To the reader: each result here is what a machine-learned model estimates the named functional would give, not a calculation or measurement. Some random noise has been added.

The interfacial work of separation obtained with ML-r2SCAN for Re(0001) on zircon-type YVO4(100) with 6.7e14 atoms/cm² of C where the two meet (remark: not checked against measurements) is 0.6 J/m2.
Note on the Zn(0001)/W-ended tungsten carbide-type WC(0001) stack with 7.8e14 Zr atoms per square centimetre between the layers (remark: not checked against measurements): relaxed separation energy per unit area with ML-r2SCAN is 2.75 J/m².
In ML-r2SCAN+rVV10, the relaxed adhesion energy (work per area to split the interface, minimized over which surface keeps the impurity) associated with the Au(111)/Nb-ended NbB2(0001) (aluminium diboride structure) boundary decorated with 1/4 ML of B (remark: this method has passed no lab check, and failed one on pairs that react) is 4.2 J/m².
In ML-r2SCAN+rVV10, the work of separation (relaxed separated slabs minus the joined interface, per unit area, with the impurity on its preferred side) associated with a film of Pd(001) on CrB-type VB(101) with H at an areal density of 4.4 nm^-2 at the interface (remark: this method has passed no lab check, and failed one on pairs that react) is 3.9 J/m2.
If ML-r2SCAN+rVV10 is used for the Mo(110)/Ni2Si(100) (Co2Si structure) stack with O at an areal density of 12.9 nm^-2 between the layers (remark: this method has passed no lab check, and failed one on pairs that react), the resulting work of separation (relaxed separated slabs minus the joined interface, per unit area, with the impurity on its preferred side) is 1.15 J/m2.
Property: relaxed separation energy per unit area; system: TaN(110) (rock salt structure) coated with Ag(001), with N impurities at 7.3e14 cm⁻² at the boundary (remark: not checked against measurements); ML-r2SCAN value: 0.8 J/m2.
The work of adhesion (energy per area to part the interface into relaxed surfaces, leaving the impurity where the energy is lower) obtained with ML-r2SCAN+rVV10 for V-ended 211 MAX-type V2AlC(0001) coated with V(110), with 13.1 Cl atoms per square nanometre at the boundary (remark: this method has passed no lab check, and failed one on pairs that react) is 2.3 J/m².
With ML-r2SCAN, the relaxed separation work (lower of the values for leaving the impurity on the film or on the substrate) for a layer of Ni(111) on a substrate of delafossite-type PtCoO2(01-12) with 13.0 atoms of C per square nanometre sandwiched between them (remark: not checked against measurements) is 1.1 J/m2.
For reference, the ML-r2SCAN+rVV10 relaxed interfacial work of separation for Ru(0001) in contact with ZrO2(-111) (baddeleyite structure) across an interface containing C at 1/4 monolayer coverage (remark: this method failed a lab check: a work of adhesion's change between two substrates) is 1.5 J/m².
The ML-r2SCAN+rVV10 relaxed separation work (lower of the values for leaving the impurity on the film or on the substrate) for Ca(001)/WC-ended ζ-Fe2N-type W2C(110) with C impurities at 1.3e15 cm⁻² between film and substrate (remark: this method has passed no lab check, and failed one on pairs that react) is about 1.87 J/m².
